{"formula": "fcc zinc", "case": "dilute Zr dopant", "xc": "ML-r2SCAN meta-GGA", "E_sol relative to the pure solute element [eV]": -0.6}
{"formula": "bismuth-II", "case": "dilute Ga dopant", "xc": "ML-r²SCAN+rVV10", "E_sol relative to the pure solute element [eV]": 0.4}
{"formula": "arsenic", "sg": "#166", "case": "dilute P dopant", "xc": "ML-r²SCAN+rVV10", "E_sol relative to the pure solute element [eV]": 0.2}
{"formula": "silver", "case": "dilute Bi dopant", "xc": "ML-r2SCAN meta-GGA", "E_sol relative to the pure solute element [eV]": 0.6}
{"formula": "molybdenum", "case": "dilute Rh dopant", "xc": "ML-r2SCAN meta-GGA", "E_sol relative to the pure solute element [eV]": 0.6}
{"formula": "Ga", "sg": "Im-3m", "case": "dilute Si solute", "xc": "ML-r2SCAN meta-GGA", "E_sol relative to the pure solute element [eV]": 0.8}
{"formula": "Au", "sg": "Fm-3m", "case": "dilute Cu solute", "xc": "ML-r2SCAN meta-GGA", "E_sol relative to the pure solute element [eV]": 0.0}
{"formula": "iridium", "sg": "#225", "case": "dilute Ti dopant", "xc": "ML-r2SCAN meta-GGA", "E_sol relative to the pure solute element [eV]": -2.9}